Surrogate-model predictions

crystal  theory  remark  ideal work of separation [J/m^2]
Gd2Ti2O7(100)/TaON(100)  surrogate r2SCAN+rVV10  -  1.71
P4/mmm TiAlN2(001) [rock salt (100)] on P63/mmc TiSe(10-10)  surrogate r2SCAN+rVV10  -  1
CaTi2O4(021)/MoB(001)  surrogate r2SCAN+rVV10  -  3.36
AgIn5Se8(001)/InAs(100)  surrogate r2SCAN+rVV10  -  0.63
CuZn(110) on ruthenium diboride-type RuB2(210)  surrogate r2SCAN+rVV10  this method has passed no lab check, and failed one on pairs that react  2.94
LaMg2(111)/Ti6O(0001)  surrogate r2SCAN+rVV10  -  2.82
Yb3Si5(10-11)/ZrTe2(0001)  surrogate r2SCAN+rVV10  -  0.96
NiSi(111)/HoTe(100)  surrogate r2SCAN+rVV10  -  2.01
IrGe(101)/PdHg(111)  surrogate r2SCAN+rVV10  -  2.4
Cmcm NbB(111) on Pnma Pt2Ge3(100)  surrogate r2SCAN+rVV10  -  3.4
Pm-3m TmIn3(100) on I-42d ZnSnSb2(100)  surrogate r2SCAN+rVV10  this method failed a lab check: work of separation  1.29
CoGe(001)/AgLaOS(001)  surrogate r2SCAN+rVV10  this method failed a lab check: work of separation  2.3
ScNiSb(110)/Sr2GeSe4(010)  surrogate r2SCAN+rVV10  -  1.05
Nb3B2(100)/CrSi2(10-10)  surrogate r2SCAN+rVV10  this method failed a lab check: work of separation  5.49
Pd4S(001)/Ni2B(110)  surrogate r2SCAN+rVV10  -  4.27
Tl(0001) on La-terminated X1 oxyorthosilicate-type La2SiO5(010)  surrogate r2SCAN+rVV10  this method failed a lab check: a work of adhesion's change between two substrates  0.56
BeO(10-10)/RbSmSe2(0001)  surrogate r2SCAN+rVV10  -  0.24
monoclinic MoO2(10-1)/DyH2(111)  surrogate r2SCAN+rVV10  -  2.89
ScRh3(111)/NdSF(001)  surrogate r2SCAN+rVV10  this method failed a lab check: work of separation  1.97
Cu(110)/MgTe2(110)  surrogate r2SCAN+rVV10  this method failed a lab check: work of separation  1.72
ScPt3(100)/RuO2(110)  surrogate r2SCAN+rVV10  -  3.16
In(101)/Ti5Si4(001)  surrogate r2SCAN+rVV10  -  2.13
V3Sb(100)/CaMgC2O6(10-14)  surrogate r2SCAN+rVV10  this method failed a lab check: work of separation  1.11
Pnma PdSi(011) on Pm-3n Nb3Sn(110)  surrogate r2SCAN+rVV10  -  4.12